melt-quenched amorphous La₂O₃–TiO₂–Al₂O₃ (33.1 mol% La₂O₃, 56.1 mol% TiO₂, 10.8 mol% Al₂O₃) was studied in ML-r2SCAN+rVV10 (remark: a learned potential made the glass), where its Young's modulus equals 96 GPa. Within ML-DFT-r2SCAN, a-Co₆₅Cr₁₈Si₁₇ (at.%) (remark: a learned potential made the glass; the modulus is about 15% above a fully relaxed glass's) is found to have a Young's modulus of 165 GPa. melt-quenched amorphous B₉₃H₇ (density 2.505 g/cm³) was studied in ML-r2SCAN+rVV10 (remark: a learned potential made the glass), where its Young's modulus equals 398 GPa. Within ML-r2SCAN+rVV10, amorphous Si90Sc10 oxide (remark: a learned potential made the glass) is found to have a Young's modulus of 66 GPa. a-Co₃₄Zr₃₄B₃₂ (at.%) was studied in ML-DFT-r2SCAN (remark: a learned potential made the glass; the modulus is about 15% above a fully relaxed glass's), where its Young's modulus equals 159 GPa. amorphous Si82Al13Sr5 oxynitride with 43% N was studied in ML-r2SCAN+rVV10 (remark: a learned potential made the glass), where its Young's modulus equals 142 GPa. Within ML-r2SCAN+rVV10, melt-quenched amorphous ZnO–MgO–GeO₂ (62 mol% ZnO, 35 mol% MgO, 3 mol% GeO₂) (remark: a learned potential made the glass) is found to have a Young's modulus of 98 GPa. Within ML-r2SCAN+rVV10, amorphous Al34La32Fe24Ge10 oxide (remark: a learned potential made the glass) is found to have a Young's modulus of 91 GPa. Within ML-r2SCAN+rVV10, melt-quenched amorphous As₁₆P₂₅Se₅₉ (at.%) (remark: a learned potential made the glass) is found to have a Young's modulus of 15.5 GPa. Within ML-r2SCAN+rVV10, melt-quenched amorphous B₂O₃–HfO₂–SiO₂ (42.9 mol% B₂O₃, 30 mol% HfO₂, 27.1 mol% SiO₂) (remark: a learned potential made the glass) is found to have a Young's modulus of 52.5 GPa. amorphous Zn59Ba41 oxide was studied in ML-r2SCAN+rVV10 (remark: a learned potential made the glass), where its Young's modulus equals 53 GPa. melt-quenched amorphous Ta₂O₅–BaO–TeO₂ (55 mol% Ta₂O₅, 32.6 mol% BaO, 12.4 mol% TeO₂) was studied in ML-r2SCAN+rVV10 (remark: a learned potential made the glass), where its Young's modulus equals 69 GPa. Within ML-DFT-r2SCAN, a-Co₆₇Nb₁₈P₁₅ (at.%) (remark: a learned potential made the glass; the modulus is about 15% above a fully relaxed glass's) is found to have a Young's modulus of 171 GPa. Within ML-r2SCAN+rVV10, amorphous Al45Ta28Co27 oxide (remark: a learned potential made the glass) is found to have a Young's modulus of 120 GPa. Within ML-DFT-r2SCAN, a-Ni₅₃W₂₉P₇C₁₁ (at.%) (remark: a learned potential made the glass; the modulus is about 15% above a fully relaxed glass's) is found to have a Young's modulus of 165 GPa. amorphous Si41Cu38P21 oxide was studied in ML-r2SCAN+rVV10 (remark: a learned potential made the glass), where its Young's modulus equals 58 GPa. melt-quenched amorphous C₆₇Si₃₃ (density 2.043 g/cm³) was studied in ML-r2SCAN+rVV10 (remark: a learned potential made the glass), where its Young's modulus equals 145 GPa. Within ML-r2SCAN+rVV10, melt-quenched amorphous In₂O₃–SnO₂–MgO (34.2 mol% In₂O₃, 53.7 mol% SnO₂, 12.1 mol% MgO) (remark: a learned potential made the glass) is found to have a Young's modulus of 118 GPa. Within ML-r2SCAN+rVV10, amorphous Ta40Hf33Se27 oxynitride with 6% N (remark: a learned potential made the glass) is found to have a Young's modulus of 89 GPa. Within ML-r2SCAN+rVV10, melt-quenched amorphous H₂₇N₂₆Si₄₇ (density 2.188 g/cm³) (remark: a learned potential made the glass) is found to have a Young's modulus of 95 GPa. melt-quenched amorphous MgO–Ta₂O₅–WO₃ (67.4 mol% MgO, 14.3 mol% Ta₂O₅, 18.3 mol% WO₃) was studied in ML-r2SCAN+rVV10 (remark: a learned potential made the glass), where its Young's modulus equals 97 GPa. melt-quenched amorphous SiO₂–Bi₂O₃ (77.3 mol% SiO₂, 22.7 mol% Bi₂O₃) was studied in ML-r2SCAN+rVV10 (remark: a learned potential made the glass), where its Young's modulus equals 55 GPa. melt-quenched amorphous Al₁₆Se₆₅S₁₉ (at.%) was studied in ML-r2SCAN+rVV10 (remark: a learned potential made the glass), where its Young's modulus equals 15.8 GPa. melt-quenched amorphous SiO₂–MgO–Al₂O₃ (51.9 mol% SiO₂, 42.3 mol% MgO, 5.8 mol% Al₂O₃) was studied in ML-r2SCAN+rVV10 (remark: a learned potential made the glass), where its Young's modulus equals 95 GPa.